Surrogate-model predictions for materials that may not exist (not simulated directly)

formula; symmetry; system; functional; defect formation energy [eV]
Sr2V7O18; P-1; neutral vacancy on the Sr sublattice, Sr-rich chemical potentials; ML-r²SCAN; 7.18
TaO(AsO4); C2/c; neutral vacancy on the As sublattice, As-rich chemical potentials; ML-r²SCAN; 9.12
NaAl4C2N3; C2/c; neutral vacancy on the N sublattice, N-rich chemical potentials; ML-r²SCAN; 4.79
MgNC; P6_3/mmc; neutral vacancy on the N sublattice, N-rich chemical potentials; ML-r²SCAN; 3.15
Gd3Ga5O12 garnet; -; neutral vacancy on the O sublattice, O-rich chemical potentials; ML-r²SCAN; 4.97
Hf2GeO6; Pbcn; neutral Ge vacancy, Ge-rich; ML-r²SCAN; 10.51
LaYCu; I4/mmm; neutral vacancy on the La sublattice, La-rich chemical potentials; ML-r²SCAN; 1.89
YAuSe2; P-421m; neutral Se vacancy, Se-rich; ML-r2SCAN+rVV10; 2.15
ZrTi7Tc8; Fm-3m; neutral vacancy on the Tc sublattice, Tc-rich chemical potentials; ML-r²SCAN; 2.30
Hf9Zr7Al3Zn2Cu3; Ima2; neutral vacancy on the Zr sublattice, Zr-rich chemical potentials; ML-r²SCAN; 2.42
KGaSi3O8 feldspar; P-1; neutral vacancy on the Ga sublattice, Ga-rich chemical potentials; ML-r²SCAN; 10.36
Np4PuS10; I4/m; neutral vacancy on the S sublattice, S-rich chemical potentials; ML-r²SCAN; 1.92